Estimated by a model fitted to DFT

P4/nmm InBi (102) on top of P63/mmc Tc (10-11) by estimated r2SCAN+rVV10 => work of separation 2.54 J/m^2
Cmcm Pd3S(001) on Pn-3m SiC2N4(110) by estimated r2SCAN+rVV10 (remark: this method failed a lab check: work of separation) => work of separation 0.33 J/m^2
Pm-3m VTc (110) on top of Ima2 Ca2Al2O5 (010) by estimated r2SCAN+rVV10 (remark: this method failed a lab check: work of separation) => work of separation 2.03 J/m^2
P42/m La2Pd2O5 (110) on top of P3121 GaPO4 (10-10) by estimated r2SCAN+rVV10 => work of separation 1.06 J/m^2
Fdd2 Y3Ge5(010) on I4/mcm W2B(101) by estimated r2SCAN+rVV10 => work of separation 3.22 J/m^2
P63/mmc Mg (10-10) on top of Pm-3m PdCu3 (111) by estimated r2SCAN+rVV10 => work of separation 2.55 J/m^2
Cu (001)/TiN (110) stack by estimated r2SCAN+rVV10 (remark: this method has passed no lab check, and failed one on pairs that react) => work of separation 2.89 J/m^2
P-3m1 TiSe2 (0001) on top of Pnma BaCO3 (001) by estimated r2SCAN+rVV10 (remark: this method failed a lab check: work of separation) => work of separation 0.31 J/m^2
P-6m2 WC (11-20) on top of P-6m2 ZrTe (10-10) by estimated r2SCAN+rVV10 => work of separation 1.3 J/m^2
Fm-3m NaI (100) on top of P42/mmc PtS (110) by estimated r2SCAN+rVV10 => work of separation 0.43 J/m^2
Fm-3m SrF2(110) on I4mm Pb2ZrTiO6(110) [perovskite (100)] by estimated r2SCAN+rVV10 => work of separation 1.41 J/m^2
Cmcm YGe (001) on top of I4/mcm Mo5Si3 (101) by estimated r2SCAN+rVV10 => work of separation 2.91 J/m^2
Pm-3m VRh3 (100) on top of Fm-3m TiN (100) by estimated r2SCAN+rVV10 => work of separation 3.07 J/m^2
Ir (111)/CdF2 (111) stack by estimated r2SCAN+rVV10 (remark: this method failed a lab check: a work of adhesion's change between two substrates) => work of separation 0.8 J/m^2
Fm-3m TiN (100) on top of Pm-3m CsCl (100) by estimated r2SCAN+rVV10 (remark: this method failed a lab check: work of separation) => work of separation 0.44 J/m^2
R-3m MgCN2 (01-12) on top of P-3m1 MgBr2 (0001) by estimated r2SCAN+rVV10 => work of separation 0.26 J/m^2
Fd-3m TiW (110) [bcc (110)] on top of P63/mcm Ta5N6 (0001) by estimated r2SCAN+rVV10 => work of separation 2.7 J/m^2
Pt(001) on B-ended ReB2(0001) (rhenium diboride structure) by estimated r2SCAN+rVV10 (remark: this method has passed no lab check, and failed one on pairs that react) => work of separation 3.56 J/m^2
P4/mcc NbTe4 (110) on top of Pnma Co2Si (100) by estimated r2SCAN+rVV10 => work of separation 2.34 J/m^2
R-3c Ga2O3 (01-12) on top of Pbcm TlF (100) by estimated r2SCAN+rVV10 => work of separation 0.52 J/m^2
Pmmn CuTe (001) on top of P4/nmm BaHBr (001) by estimated r2SCAN+rVV10 (remark: this method failed a lab check: work of separation) => work of separation 0.22 J/m^2
C2/m CoGe (110) on top of Fm-3m PaN (100) by estimated r2SCAN+rVV10 => work of separation 3.1 J/m^2
P-62m TaN (10-10) on top of P-3m1 Ba5Ta4O15 (0001) by estimated r2SCAN+rVV10 (remark: this method failed a lab check: work of separation) => work of separation 2.53 J/m^2
Pnma CaTiO3 (010) on top of I4/mmm Sr3Ti2O7 (001) by estimated r2SCAN+rVV10 => work of separation 2.76 J/m^2
P4/nmm NdOCl (001) on top of P-3m1 BaMg2Sb2 (0001) by estimated r2SCAN+rVV10 => work of separation 0.38 J/m^2
P63/mcm Zr5Ge3 (10-10) on top of Fm-3m HoAs (100) by estimated r2SCAN+rVV10 => work of separation 2.19 J/m^2
Fm-3m Yb (111) on top of F-43m CdTe (100) by estimated r2SCAN+rVV10 (remark: this method failed a lab check: work of separation) => work of separation 1.15 J/m^2
Pm-3m Ti3AlC (100) on top of Fm-3m PbTe (100) by estimated r2SCAN+rVV10 (remark: this method failed a lab check: work of separation) => work of separation 1.55 J/m^2
Pm-3m ScPt3 (100) on top of P63/mmc Ti2GaC (0001) by estimated r2SCAN+rVV10 => work of separation 5.6 J/m^2
Fm-3m Au (110) on top of R-3m NiBr2 (0001) by estimated r2SCAN+rVV10 (remark: this method failed a lab check: work of separation) => work of separation 0.47 J/m^2
F-43m ZnSe (110) on top of I-42d ZnGeAs2 (110) by estimated r2SCAN+rVV10 => work of separation 1.25 J/m^2
P-3m1 SrMg2Sb2 (0001) on top of P4/nmm SrHBr (001) by estimated r2SCAN+rVV10 => work of separation 0.31 J/m^2